Estimates for ideal, clean interfaces

Q: What does ML-predicted r2SCAN+rVV10 give for a film of Nb₂GaC(0001) on FeAl₆(001)?
A: The work of separation is 4.05 J/m².

Q: What does ML-predicted r2SCAN+rVV10 give for a film of In(101) on SrMg(111)?
A: The work of separation is 1.58 J/m².